Machine-learning estimates, not calculations

Crystal	Functional	Remark	Result
film of Nb(110) on NiGe(011)	estimated r2SCAN+rVV10	this method has passed no lab check, and failed one on pairs that react	separation work 3.39 J m⁻²
Hf(0001) on B-ended W2B(001) (CuAl2 structure)	estimated r2SCAN+rVV10	this method has passed no lab check, and failed one on pairs that react	separation work 4.85 J m⁻²
tetragonal AgAlSe2(101)/cubic AlSb(100)	estimated r2SCAN+rVV10	-	ideal work of separation (W_sep) 0.97 J m⁻²
orthorhombic K2PtS2(001)/B1 KI(100)	estimated r2SCAN+rVV10	-	ideal work of separation (W_sep) 0.31 J m⁻²
trigonal SnSe2(0001)/orthorhombic TlF3(101)	estimated r2SCAN+rVV10	-	ideal work of separation (W_sep) 0.39 J m⁻²
Fm-3m Cu(111) on Cmcm TaB(010)	estimated r2SCAN+rVV10	-	ideal work of separation (W_sep) 4.17 J m⁻²
cubic La2Hf2O7(110)/cubic ScPdSb(110)	estimated r2SCAN+rVV10	-	ideal work of separation (W_sep) 1.01 J m⁻²
hexagonal Tc(10-10)/trigonal BeF2(10-11)	estimated r2SCAN+rVV10	this method failed a lab check: work of separation	ideal work of separation (W_sep) 0.79 J m⁻²